Estimates, from a fitted model

Table. ML-estimated electrical resistivity [μΩ cm].
AgSi: 23.9
Co$_4$Rh$_3$: 9.1
Nb2Os: 30.5
YPb: 35.9
V$_6$Ge$_6$Se: 205
Cr5Be3: 53
Rh0.4Pb2.6: 60
Rh$_{2.2}$Pb$_{0.8}$: 50